Surrogate-model predictions

At the ML-r2SCAN+rVV10 level, TaN (100) [Fm-3m] grown on ScB$_2$ (10-11) [P6/mmm] shows a separation work of 2.97 J/m^2.
At the ML-r2SCAN+rVV10 level, Cmcm YGe3(001) on Fm-3m Li2S(111) (remark: this method failed a lab check: work of separation) shows a separation work of 0.7 J/m^2.
At the ML-r2SCAN+rVV10 level, NiTe$_2$ (0001) [P-3m1] grown on W (111) [Im-3m] shows a separation work of 2.5 J/m^2.
According to ML-r2SCAN+rVV10, Pt$_2$Si$_3$ (0001) [P6$_3$/mmc] grown on ZnSe (111)A [F-43m] (remark: this method failed a lab check: work of separation) has a separation work of 1.23 J/m^2.
According to ML-r2SCAN+rVV10, Ru (10-11) [P6$_3$/mmc] grown on TbMg (100) [Pm-3m] has a separation work of 3.96 J/m^2.
According to ML-r2SCAN+rVV10, Nb$_3$Pt (100) [Pm-3n] grown on LiC (011) [Immm] (remark: this method failed a lab check: work of separation) has a separation work of 1.73 J/m^2.
At the ML-r2SCAN+rVV10 level, Ni$_2$Si (100) [Pnma] grown on Tm$_2$O$_2$S (01-11) [P-3m1] (remark: this method failed a lab check: work of separation) shows a separation work of 1.8 J/m^2.
According to ML-r2SCAN+rVV10, Fm-3m VH2(110) on P4mm PbTiO3(210) (remark: this method failed a lab check: work of separation) has a separation work of 1.93 J/m^2.
At the ML-r2SCAN+rVV10 level, FePt (001) [P4/mmm] grown on HfO$_2$ (101) [P4$_2$/nmc] (remark: this method failed a lab check: work of separation) shows a separation work of 1.8 J/m^2.
At the ML-r2SCAN+rVV10 level, ThRh$_3$ (100) [Pm-3m] grown on VB$_2$ (10-11) [P6/mmm] shows a separation work of 4.44 J/m^2.
According to ML-r2SCAN+rVV10, SrHg (111) [Pm-3m] grown on RhSi (111) [P2$_1$3] has a separation work of 2.17 J/m^2.
At the ML-r2SCAN+rVV10 level, MgPd (100) [Pm-3m] grown on CaTe (100) [Fm-3m] (remark: this method failed a lab check: work of separation) shows a separation work of 1.53 J/m^2.
At the ML-r2SCAN+rVV10 level, Fm-3m Al(111) on Pm-3m ZrIr3(111) shows a separation work of 4.91 J/m^2.
According to ML-r2SCAN+rVV10, Pnma Sn2S3(001) on Fm-3m Xe(110) has a separation work of 0.14 J/m^2.
According to ML-r2SCAN+rVV10, Ga$_2$O$_3$ (100) [C2/m] grown on BiGaO$_3$ (010) [Pcca] has a separation work of 0.33 J/m^2.
According to ML-r2SCAN+rVV10, NbSe$_2$ (0001) [P6$_3$/mmc] grown on MoSi$_2$ (101) [I4/mmm] has a separation work of 1.28 J/m^2.
At the ML-r2SCAN+rVV10 level, CrB (010) [Cmcm] grown on CoAl (110) [Pm-3m] shows a separation work of 4.64 J/m^2.
According to ML-r2SCAN+rVV10, YSi (001) [Cmcm] grown on CoGe (110) [C2/m] has a separation work of 2.66 J/m^2.
At the ML-r2SCAN+rVV10 level, ErMg (100) [Pm-3m] grown on Bi (0001) [R-3m] shows a separation work of 1.9 J/m^2.
At the ML-r2SCAN+rVV10 level, P63/mmc TlInS2(0001) on R-3 CrBr3(0001) shows a separation work of 0.22 J/m^2.
At the ML-r2SCAN+rVV10 level, Nb$_3$Pt (100) [Pm-3n] grown on C (110) [Fd-3m] (remark: this method failed a lab check: work of separation) shows a separation work of 4.91 J/m^2.
According to ML-r2SCAN+rVV10, P6/mmm LaGa2(10-12) on Im-3m Ra(110) has a separation work of 1.42 J/m^2.
According to ML-r2SCAN+rVV10, V$_2$GaC (0001) [P6$_3$/mmc] grown on Ta$_2$B (101) [I4/mcm] has a separation work of 4.89 J/m^2.
According to ML-r2SCAN+rVV10, Mg$_2$Sn (111) [Fm-3m] grown on LaOF (100) [P4/nmm] has a separation work of 1.2 J/m^2.
According to ML-r2SCAN+rVV10, I-42m V3S(101) on R-3m Bi(01-15) has a separation work of 1.77 J/m^2.
According to ML-r2SCAN+rVV10, a film of Ni (111) on GeO$_2$ (101) (rutile structure) (remark: this method failed a lab check: a work of adhesion's change between two substrates) has an ideal work of separation (W$_{sep}$) of 1.93 J/m^2.
According to ML-r2SCAN+rVV10, Cs$_2$S$_3$ (110) [Cmc2$_1$] grown on Ag$_2$BaSnS$_4$ (010) [I222] has a separation work of 0.37 J/m^2.
At the ML-r2SCAN+rVV10 level, CsHgF$_3$ (100) [Pm-3m] grown on MgH$_2$ (100) [P4$_2$/mnm] shows a separation work of 2.01 J/m^2.
At the ML-r2SCAN+rVV10 level, RuAl (110) [Pm-3m] grown on MgSiN$_2$ (010) [Pna2$_1$] (remark: this method failed a lab check: work of separation) shows a separation work of 2.26 J/m^2.
At the ML-r2SCAN+rVV10 level, KMnF$_3$ (100) [Pm-3m] grown on CaCl$_2$ (010) [Pnnm] shows a separation work of 0.64 J/m^2.
At the ML-r2SCAN+rVV10 level, HfW$_2$ (110) [Fd-3m] grown on GaP (110) [F-43m] (remark: this method failed a lab check: work of separation) shows a separation work of 3.66 J/m^2.
At the ML-r2SCAN+rVV10 level, Pm-3m Cu3Au(111) on P42/mnm RuO2(100) shows a separation work of 1.65 J/m^2.